Estimated by a model fitted to DFT

Formula; Functional; Remark; Interfacial work of separation [J/m^2]
I-42d ZnGeAs2(101) on Fm-3m Li2O(111); surrogate r²SCAN+rVV10; -; 0.36
P4/mbm Nb3B2(110) on P-3m1 MgBr2(0001); surrogate r²SCAN+rVV10; this method failed a lab check: work of separation; 0.51
interface between Sc (0001) and Al-terminated LiAlO2 (101) (γ-LiAlO2 structure); surrogate r²SCAN+rVV10; this method failed a lab check: a work of adhesion's change between two substrates; 2.55
C2/m Nb2Se(001) on Fm-3m Ir2P(111); surrogate r²SCAN+rVV10; -; 2.1
TaN (10-11) (P-62m) with a cubic ZrRh3 (110) overlayer; surrogate r²SCAN+rVV10; -; 3.79
cubic KZnF3 (100) with an orthorhombic Zr3AlN (001) overlayer; surrogate r²SCAN+rVV10; this method failed a lab check: work of separation; 1.89
orthorhombic Sr2SnS4 (100) with an orthorhombic Sc2S3 (001) overlayer; surrogate r²SCAN+rVV10; -; 0.77
tetragonal NbGa3 (112) with a cubic Bi2Ir2O7 (100) overlayer; surrogate r²SCAN+rVV10; -; 2.64
orthorhombic SrSnO3 (010) with a cubic CdS (100) overlayer; surrogate r²SCAN+rVV10; -; 1.31
Fm-3m ZrC(100) on Fm-3m Co(111); surrogate r²SCAN+rVV10; -; 2.98
hexagonal BaAl2O4 (0001) with a tetragonal Ta2Si (112) overlayer; surrogate r²SCAN+rVV10; this method failed a lab check: work of separation; 2.12
orthorhombic Pt2Ge3 (100) with a W (110) (Im-3m) overlayer; surrogate r²SCAN+rVV10; -; 3.83